| Crystal | Symmetry | Method | Remark | Result |
|---|---|---|---|---|
| Ag2 Al1 Pd4 Y1 | Pnnm, orthorhombic | ML-r2SCAN | - | V/N 16.8 Å^3/atom |
| Pd5CuHg3 | I4mm | ML-r2SCAN | - | reflectance (λ = 550 nm) 57.5 % |
| K6 O6 U1 | R-3, rhombohedral | ML-r2SCAN+rVV10 | - | mn* parallel to the (001) plane 34 mₑ |
| Fm-3m Al(100) on R-3c LaAlO3(0001), fit 4 | - | ML-r2SCAN+rVV10 with HSE06 band edges | this method failed a lab check | p-SBH 4.46 eV |
| O6 Sb2 Sr1 Y1 | R-3, rhombohedral | ML-r2SCAN | - | Debye temperature TD 343 K |
| Al1 Cl1 H2 O2 | P21/m, monoclinic | ML-GW (G0W0@r2SCAN) | - | predicted direct gap Eg,dir with spin-orbit coupling included 8.60 eV |
| ordered Zr2Al0.25Ga1.75Zn3 | P31m, trigonal | ML-r2SCAN | - | C12 75 GPa |
| Br1 Na1 O6 Sb4 | Pnma, orthorhombic | ML-r2SCAN+rVV10 shifted to the HSE06 gap | - | Vd 18.2 |
| Cs4SnO5 | P-6m2 | ML-r2SCAN | - | mn* parallel to the (001) plane 1.08 mₑ |
| Ba2 Co4 Sb1 Sn3 | P-4m2, tetragonal | ML-r2SCAN | - | imaginary part of the dielectric constant at a wavelength of 633 nm 14.2 |
| amorphous La86Mo14 oxide | - | ML-r2SCAN+rVV10 | a learned potential made the glass | mean nearest-neighbour bond distance 2.399 Å |
| Ce2Al4PdGe3 | P-4m2 | ML-r2SCAN | - | interband imaginary permittivity ε″ at 2 eV 22.9 |